cubic AuGa5 (space group Im-3m, no. 229)
functional: ML-r²SCAN
resistivity at 300 K: 14 μΩ cm

Cr3Al2Ge4 (space group I4/mmm)
functional: ML-r²SCAN
resistivity at 300 K: 54 μΩ cm